compound & space group & theory & ρ × λ (best axis) [×10⁻¹⁶ Ω m²] \\
\hline
Nb-Ni-Zn compound NbNiZn & P6$_{3}$/mmc & ML-DFT-r2SCAN & 7 \\
BaSrCaAgPd & P4/mmm & ML-DFT-r2SCAN & 22 \\
Sb$_{2}$Pu$_{2}$F$_{7}$ & Cmmm & ML-r²SCAN+U & 33 \\
Hf-Pd compound HfPd$_{2}$ & Immm & ML-DFT-r2SCAN & 10 \\
Zr5Si6Zn & Immm & ML-DFT-r2SCAN & 22 \\
barium ruthenium antimonide BaRuSb$_{2}$ & Cmcm & ML-r²SCAN+rVV10 & 15 \\
hafnium zirconium nitride Hf$_{8}$ZrN$_{6}$ & R$\bar{3}$ & ML-DFT-r2SCAN & 17 \\
Nb-Cd-Ni-Pd compound NbCd$_{3}$Ni$_{2}$Pd$_{18}$ & P$\bar{6}$2m & ML-DFT-r2SCAN & 15 \\
lanthanum zirconium scandium arsenide LaZr$_{8}$Sc$_{7}$As$_{16}$ & P3$_{2}$21 & ML-DFT-r2SCAN & 19 \\
Ti-Ag-Zn compound TiAg$_{2}$Zn$_{4}$ & Cmmm & ML-DFT-r2SCAN & 11 \\
magnesium gold arsenide Mg$_{5}$AuAs$_{3}$ & P6$_{3}$/mcm & ML-DFT-r2SCAN & 34 \\
Ca-Y-Co-Sn compound CaYCoSn$_{2}$ & I$\bar{4}$m2 & ML-DFT-r2SCAN & 38 \\